| Compound | Symmetry | Functional | Remark | Result |
|---|---|---|---|---|
| orthorhombic La3Pt4P4(017) surface | Immm, orthorhombic | ML-PBEsol | - | electron work function 3.7 eV |
| monoclinic RaMoO4(112) surface | P2_1/c, monoclinic | ML-r2SCAN | - | specific surface energy 0.4 J/m^2 |
| triclinic BaBiVO5 | P1, triclinic | ML-evGW0 | - | estimated bandgap 5.2 eV |
| Cs6Ba2Np2P7Cl13 | P-1 | ML-r2SCAN+rVV10 | - | formation energy per atom -1.9 eV atom⁻¹ |
| Ca (001) coating on WSi2 (001) | - | ML-r2SCAN+rVV10 | this method failed a lab check | W_sep 2.4 J/m^2 |
| monoclinic BaSr5O6 | C2/m, monoclinic | ML-r2SCAN | - | static dielectric constant κ 22 |
| amorphous Hf43Ta27Ti19Si11 oxide | - | ML-r2SCAN+rVV10 | a learned potential made the glass | Young's modulus E 113 GPa |
| monoclinic Si12H12CoO6 | P2_1/c, monoclinic | ML-r2SCAN+rVV10 | - | effective mass of a hole (m*h) 4 m_e |
| amorphous Ga61Si20Ge19 oxide | - | ML-r2SCAN+rVV10 | a learned potential made the glass | density 4.3 g/cm³ |
| orthorhombic RbIOF4 | Pnma, orthorhombic | ML-r2SCAN | - | effective mass of a hole (m*h) 14 m_e |
| VSi2/BeTe (110) interface | - | ML-r2SCAN | - | energy per unit interface area 1.7 J/m^2 |
| triclinic Ni13Pt2 | P-1, triclinic | ML-r2SCAN | - | estimated bandgap 0.0 eV |